formula & space group & functional & wavelength of the reflectance dip [nm] \\
\hline
SmFe2CoPd2 & P4/nmm & ML-r2SCAN meta-GGA & 482 \\
La6TiZn2CoNi2 & P4/mmm & ML-r2SCAN meta-GGA & 570 \\
Ga2Sn6IrRh2 & Ibam & ML-r2SCAN meta-GGA & 529 \\
CaZrAl5Zn2Cu5Pd2 & Cm & ML-r2SCAN meta-GGA & 472 \\
CaHfCu2Sn2 & P-3m1 & ML-r2SCAN meta-GGA & 424 \\
Sr2Au3In4 & P-62m & ML-r2SCAN meta-GGA & 525 \\
ZrZnIn & P-6m2 & ML-r2SCAN meta-GGA & 487 \\
Sc2PdGa & Fm-3m & ML-r2SCAN meta-GGA & 537 \\
HfZrRu4Al2 & P-6m2 & ML-r2SCAN meta-GGA & 540 \\
TbCrC2 & Pnma & ML-r2SCAN meta-GGA & 442 \\
Y3Cr & P4/mmm & ML-r2SCAN meta-GGA & 487 \\
SrCa2YPd & P4/mmm & ML-r2SCAN meta-GGA & 492 \\